Output of a DFT surrogate (not simulated directly)

Crystal & Symmetry & Functional & Predicted bandgap [eV] \\
\hline
As3 Fr1 Ga2 Te6 Zr4 & R3m, no. 160 & ML-DFT (r2SCAN) & 0.00 \\